A machine-learned model estimated all of the following values to approximate the stated functional; they are not calculations or measurements. Some random noise has been added.

The capture energy (drop in energy on adding one neutral interstitial to the neutral cluster) for the Mn interstitial trapped by a vacancy decorated with three S on adjacent substitutional sites in silicon, according to ML-estimated HSE06, is 1.1 eV.
In this work, the incremental binding energy (separate cluster and interstitial minus the combined complex, all neutral) for Ge (Fd-3m) containing an interstitial Hf atom attached to a vacancy with four P on neighbouring lattice sites at the ML-estimated HSE06 level is 3.25 eV.
System: a complex of a single Li interstitial and the F interstitial at nearest-neighbour separation in SiGe; functional: ML-estimated HSE06; association energy (energy released on pairing, with all species neutral): 1.05 eV.
Next is Pt at an interstitial site attached to a vacancy whose nearest neighbours include three C in silicon, where ML-estimated HSE06 puts the incremental binding energy (separate cluster and interstitial minus the combined complex, all neutral) at about 3.1 eV.
In the case of vanadium at an interstitial site next to the F-on-Si substitution in silicon, the binding energy (energy released when two neutral defects form a neutral pair) from ML-estimated HSE06 is 3.00 eV.
The binding energy of the added interstitial that ML-estimated HSE06 assigns to the complex formed when one Fe atom in an interstitial position joins the vacancy-dopant cluster NV in silicon (remark: all defects neutral) is 3.35 eV.
Going by ML-estimated HSE06, the pair stabilization energy (energy saved by combining two neutral defects into a neutral complex) for the Nb_i defect paired with the Na_i defect at nearest-neighbour distance in silicon should be about 1.4 eV.
What does ML-estimated HSE06 give for the binding energy (cost of moving the two defects far apart, all species neutral) of the nearest-neighbour pair of O on the Si sublattice and an interstitial Ni atom in SiGe, ordered as zinc blende (the real alloy is random)? about 1.7 eV.
When SiGe, ordered as zinc blende (the real alloy is random) with a single Zr atom replacing Ge sitting right next to As substituting for Ge is treated with ML-estimated HSE06, the pair stabilization energy (energy saved by combining two neutral defects into a neutral complex) is 0.6 eV.
With the ML-estimated HSE06 functional, the neutral-state binding energy for the nearest-neighbour pair of an interstitial Pt atom and Pt at an interstitial site in SiGe (F-43m) works out to 1.0 eV.
Note on interstitial Hf and substitutional Ca on the Ge site side by side in Ge (Fd-3m): neutral-pair binding energy with ML-estimated HSE06 is 2.4 eV.
Based on ML-estimated HSE06, the interstitial binding energy (relative to the existing neutral cluster and a distant neutral interstitial, positive if bound) for a dopant-vacancy complex of composition C2V in silicon after capturing an extra Co atom between lattice sites is estimated at about 2.82 eV.
